1. Ga3SiGe2S9 [P-3m1, no. 164]: ML-r2SCAN meta-GGA shear modulus 20.2 GPa